Learned estimates of DFT results for possibly hypothetical materials (not simulated directly)

Task: estimate the ML-r²SCAN result for the neutral Co vacancy in rhombohedral YCo6Pt7Ge7 [R3] (Co-rich).
Answer: formation energy E_f 0.15 eV

Q: What does ML-r2SCAN with HSE06 band edges give for an O self-interstitial in tetragonal CaMgS4O10 [P-4] (growth conditions most conducive to defect formation) (remark: further charges may be stable)?
A: The energy of defect formation with the Fermi level at the gap centre is 1.18 eV.

Task: estimate the ML-r²SCAN result for tetragonal Ba2La2Mg [I4/mmm].
Answer: plasma frequency ωp 2.23 eV

Task: estimate the ML-r2SCAN and r2SCAN+rVV10 result for KRb3As2Au2Se8 [P-1].
Answer: ε∞ 5.23